Estimates, from a fitted model

# ML-estimated bulk modulus B [GPa]; ML-estimated melting point T_m [kelvin]; ML-estimated Young's modulus E [gigapascals]
Na3BH6 (R-3) is 18, 662, 27.3
TlAsH2Cl10 is 9, 293, 11.5
FeI3 is 13, 619, 20.1
CsHfN5 is 36, 979, 51
CuMoH (P63/mmc) is 180, 1215, 215
CS is 4.1, 217, 6.7
Ti2AlC0.2N0.8 is 170, 2284, 285
Gd2W2O7 is 160, 2055, 198
K6Sr2Ir3N4O21 is 42, 876, 43.4
Ba0.92Pd4Sb10.4Si1.6 is 74, 1050, 85
Ca2OsSO6 is 90, 1409, 92
K0.05Cs0.95ReO4 is 18, 857, 20.5
Ta0.9W0.1 is 210, 3070, 208
PrAlSn is 70, 1606, 111
Ba2S2.85Se0.15 is 39, 1379, 46.6
CoCu2 is 150, 1270, 151
SiFeCu2 is 160, 1269, 206
RbFeH4Br3O2 is 19, 576, 23.9
LuAsSe4 (I41/amd) is 45, 1119, 49.2
Ti3H12BN is 56, 773, 71
BaYIO2 is 52, 1926, 68
TeO1.6F0.4 is 41, 883, 53
LiZn0.2Ga0.8 is 46, 923, 80
Ce0.75Ar0.25 is 21, 817, 34.1
Cu1.9Ni0.1O is 120, 1471, 29.8
Li0.264Na0.066V2O5 is 71, 1087, 87
RhIr0.7Al0.3 is 280, 2103, 392
KCrSi2O6 (C2/c) is 110, 1816, 158
Al2.01SiO4.43F1.4H0.6 (Pnma) is 150, 1512, 242
BaAgB4PO10 is 66, 1186, 79
Ba2HoNbS6 is 69, 1825, 80
GdGaRh is 100, 1538, 88